These notes report only estimates from a machine-learned model of what the named methods would give, not calculations or measurements. Some random noise has been added.

Modelling Co at an interstitial site at the interface that Ge(111) forms with WNi4 (relaxed from COD 1523560) (remark: an idealized interface) with ML-predicted r2SCAN, one finds that the minimum segregation energy (interface minus semiconductor interior, at the most favourable site) is about -1.8 eV.
Note on the Ni-on-Ge substitution and substitutional Nb on the Ge site side by side in Ge (Fd-3m): binding energy (energy released when two neutral defects form a neutral pair) with ML-predicted HSE06 is 1.76 eV.
ML-predicted r2SCAN | the As-on-Ge substitution at the junction of VB (relaxed from COD 2107291) and Ge(001) (remark: an idealized interface) | segregation energy (negative when the best interface site is more stable than a site inside the semiconductor) | about -0.85 eV
The ML-predicted HSE06 value of the pair stabilization energy (energy saved by combining two neutral defects into a neutral complex) for a complex of Zr at an interstitial site and the C_i defect at nearest-neighbour separation in Si is 2.0 eV.
For an added Ta atom on top of the layer in the first coordination shell of an adsorbed Cr atom in monolayer WSe2, we find the ML-predicted HSE06 complex binding energy (sum of the two neutral formation energies minus that of the neutral pair) to be 1.93 eV.
The ML-predicted HSE06 value of the interstitial trapping energy (energy before capture minus energy after, neutral charge states throughout) for the Ag interstitial added to a monovacancy with four Be substituted in its first shell in Si (Fd-3m) is 2.96 eV.
The ML-predicted r2SCAN number for the interfacial dopant segregation energy of Zn at an interstitial site at the buried interface of Hf2Pd-covered Si(001) (remark: an idealized interface) is -2.37 eV.
